ML-DFT-r2SCAN gives K4Ag4Te2P6Pd15 (P-4m2) an elastic shear modulus of 25.2 GPa.